Machine-learning estimates, not calculations

Crystal  Method  Remark  Work of separation per unit area [J/m2]
film of BaO(100) (Fm3̄m) on BiCuS₂(001) (Pnma)  estimated r2SCAN+rVV10  -  0.64
film of TaNi₂(112) (I4/mmm) on CsBr(110) (Pm3̄m)  estimated r2SCAN+rVV10  this method failed a lab check: work of separation  0.84
film of CsF(110) (Fm3̄m) on MgTe₂O₅(110) (Pbcn)  estimated r2SCAN+rVV10  -  0.72
film of GaAs(111)B (F4̄3m) on Ge₂As₂Te₅(0001) (P3̄m1)  estimated r2SCAN+rVV10  -  0.58